Machine-learning estimates, not calculations

estimated r2SCAN+rVV10 predicts that tungsten carbide (10-10) (P-6m2)/sodium(100) (Im-3m) has a work of separation W<sub>sep</sub> of 1.48 J m-2.
estimated r2SCAN+rVV10 predicts that SmRh(100) (Pm-3m)/ditungsten carbide (111) (Pbcn) has a work of separation W<sub>sep</sub> of 4.62 J m-2.
estimated r2SCAN+rVV10 gives aluminum arsenide (110) (F-43m)/calcium titanate (010) (Pnma) a work of separation W<sub>sep</sub> of 0.94 J m-2.
estimated r2SCAN+rVV10 gives rhodium(III) oxide (100) (Pbcn)/4H silicon carbide (11-20) a work of separation W<sub>sep</sub> of 4.15 J m-2.